Estimates for ideal, clean interfaces

At the surrogate r²SCAN+rVV10 level, InP(100) [F-43m] deposited on LaSF(001) [P4/nmm] shows a work of separation of 0.89 J/m². At the surrogate r²SCAN+rVV10 level, ZrO2(001) [P42/nmc] deposited on CdAs2O6(10-11) [P-31m] shows a work of separation of 0.95 J/m².